Predictions of a model fitted to DFT for real and hypothetical materials:

We ran ML-r²SCAN on the (001) facet of Sr₄SbI₅ [Immm] and found that its surface energy per unit area is 0.17 J/m².
We ran ML-r2SCAN+rVV10 on the CuZn(110)–ML PbI₂ interface and found that its work per unit area to rigidly separate the interface is 0.27 J/m².
When the (111) surface of Os2Ge3 [P-4c2] is calculated with ML-r²SCAN, the surface energy per unit area is 1.87 J/m².
When Fe₂Ru₂CuGa₇ [C2] is calculated with ML-r²SCAN, the heat of formation is -0.18 eV atom⁻¹.
When amorphous Se75La25 oxide is calculated with ML-r2SCAN with HSE06's shift (remark: a learned potential made the glass; this method failed a lab check), the estimated optical gap E_opt from Tauc extrapolation is 4.71 eV.
We ran ML-r2SCAN+rVV10 with HSE06 band edges on tetragonal CuInTe₂(110) deposited on trigonal CaCd₂Sb₂(0001) and found that its VBO (CuInTe₂ − CaCd₂Sb₂) is -0.40 eV.
We ran ML-r²SCAN on amorphous Si84B16 (remark: a learned potential made the glass) and found that its formation energy per atom (E_form) is 0.27 eV atom⁻¹.
We ran ML-r²SCAN on TaCO₄ [I4₁/a] and found that its K0 is 240 GPa.